Estimates from a network trained on simulations for known or invented materials.

crystal; space group; theory; hole mass [m_e]
C₂₈H₃₂ClCuN₈Te₄; I4̄, no. 82; ML-r2SCAN+rVV10; 12.5
Pt₂ThS₄; I4₁/a, no. 88; ML-r2SCAN; 1.50